Rough figures, taken from calculations and perturbed at random.

For the (+1/-1) level's depth below the conduction band minimum for Si on C's site next to interstitial N in 4H-SiC (P63mc) (remark: Si_C–N_i can rearrange into a lower defect), the approximate HSE06 value is about 0.8 eV.
For reference, the approximate HSE06 (0/-1) level's depth below the conduction band minimum for a complex of a missing Ga atom and H at an interstitial site in zinc blende gallium(III) phosphide is 1.3 eV.
Approximate HSE06 puts the (+5/+4) level's depth below the conduction band minimum for a complex of an Al substitutional on Si and a Si antisite on the C site in 4H-carborundum (remark: Al_Si–Si_C(+5) may not be converged; Al_Si–Si_C(+4) may not be converged) at 3.28 eV.
As for a missing Sn atom in rutile stannic oxide (remark: v_Sn(0) can rearrange into a lower defect; the host may rearrange around v_Sn(0); the host may rearrange around v_Sn(-1); v_Sn can rearrange into a lower defect), the (0/-1) level's depth below the conduction band minimum with approximate HSE06 comes out at 0.76 eV.
Note on a complex of a Ca substitutional on Y and a missing O atom in cubic yttrium(III) oxide (Ia$\bar{3}$): donor ionization energy (+1/0) with approximate HSE06 is about 2.3 eV.
Approximate HSE06 | F on O's site next to S on O's site in β-Ga2O3 (C2/m) | (+3/+1) level's depth below the conduction band minimum | about 2.94 eV
The approximate HSE06 result for the (0/-1) level's depth below the conduction band minimum of a complex of a La substitutional on Zr and a Mg substitutional on Hf in ordered Hf$_{0.5}$Zr$_{0.5}$O$_{2}$ (Pc, atomically ordered alloy) (remark: the host may rearrange around La_Zr–Mg_Hf(0); the host may rearrange around La_Zr–Mg_Hf(-1)) is 4.53 eV.
Approximate HSE06 puts the donor ionization energy (+1/0) for In on Hf's site next to Mg on Hf's site in monoclinic HfO2 (P21/c) (remark: the host may rearrange around In_Hf–Mg_Hf(+1); the host may rearrange around In_Hf–Mg_Hf(0)) at about 5.01 eV.
In approximate HSE06, the (-1/-2) level's depth below the conduction band minimum associated with a complex of an Ag substitutional on Zn and a Na substitutional on Zn in zinc blende ZnS (F$\bar{4}$3m) is 2.33 eV.
The entry for Ge on Si's site next to Si on C's site in 4H-SiC (P63mc) (remark: Ge_Si–Si_C(+1) can rearrange into a lower defect; Ge_Si–Si_C(0) can rearrange into a lower defect) records the approximate HSE06 donor ionization energy (+1/0) as about 2.1 eV.
If approximate HSE06 is used for a complex of a B substitutional on C and a Sc substitutional on Si in 4H-carborundum (remark: B_C–Sc_Si can rearrange into a lower defect), the resulting (0/-1) level's depth below the conduction band minimum is about 2.04 eV.
Approximate HSE06 (-2/-3) level's depth below the conduction band minimum for a complex of an Al substitutional on Si and a missing Si atom in 4H-carborundum (remark: Al_Si–v_Si can rearrange into a lower defect): about 0.2 eV.
Going by approximate HSE06, the (0/-1) level's depth below the conduction band minimum for Si on As's site next to a vacancy of As in cubic BAs (F-43m) (remark: Si_As–v_As(0) can rearrange into a lower defect; Si_As–v_As(-1) can rearrange into a lower defect) should be 0.88 eV.
For reference, the approximate HSE06 (+4/+2) level's depth below the conduction band minimum for Ca on Hf's site next to S on O's site in monoclinic HfO2 (P21/c) (remark: Ca_Hf–S_O(+4) may not be converged) is 4.0 eV.
Our approximate HSE06 estimate of the (-1/-2) level's depth below the conduction band minimum for N on O's site next to N on O's site in α-quartz SiO2 (P3221) is 2.5 eV.
Approximate HSE06 | B on N's site next to O on N's site in h-BN (P63/mmc) | (0/-1) level's depth below the conduction band minimum | 1.9 eV
